Estimated by a model fitted to DFT

Pm-3m VIr3(110) covered by P6/mmm YB2(10-11) by estimated r2SCAN+rVV10 -> work of separation 4.21 J/m²
Fm-3m TiN(100) on Immm Na2PtO2(001) by estimated r2SCAN+rVV10 (remark: this method failed a lab check: work of separation) -> work of separation 0.9 J/m²